Li12Bi3CuO11 (#1) by ML-r2SCAN+rVV10 -> E_f -1.8 eV atom⁻¹
W7Ir (#229) by ML-r2SCAN -> average linear thermal expansion coefficient at 300 K 5 ppm/°C
Pnnm OsAs2(010) deposited on Cm InGa3N4(010) [wurtzite (11-20)] by ML-r2SCAN+rVV10 (remark: this method failed a lab check) -> ideal work of separation 1.6 J m⁻²
Cu3Au(111) on Ti-ended Ti5Si3(10−11) (Mn5Si3 structure) by ML-r2SCAN+rVV10 (remark: this method failed a lab check) -> ideal work of separation 3.2 J m⁻²
Co3Ni8GePdAu6 (#186) by ML-r2SCAN -> estimated bandgap 0.0 eV
amorphous As56Sb12Te24Se8 by an ML model of a learned potential -> mass density 5.2 g/cm^3
Fm-3m Ir(110) on Fm-3m RbBr(100) by ML-r2SCAN+rVV10 with HSE06 band edges (remark: this method failed a lab check) -> Schottky barrier to the conduction band 1.8 eV
Ag2CdGeTeS3 (#8) by ML-r2SCAN+rVV10 -> compression modulus 55 GPa
NaRaScWO6 (F-43m), (100) surface by ML-r2SCAN -> E_vac − E_VBM 4.5 eV
amorphous Fe68B21Ni11 alloy by ML-r2SCAN (remark: a learned potential made the glass; the modulus is about 15% above a fully relaxed glass's) -> Young's modulus 173 GPa
amorphous Sc55Ga45 oxynitride with 9% N by an ML model of a learned potential -> mass density 4.1 g/cm^3
BaGaC (#129), (111) surface plane by ML-r2SCAN -> vacuum work function 2.4 eV